Estimates from a network trained on simulations for real and hypothetical materials:

When trigonal RbKUCl6 in P-31c is calculated with ML-r²SCAN+U, the estimated band gap with spin-orbit coupling is 1.8 eV.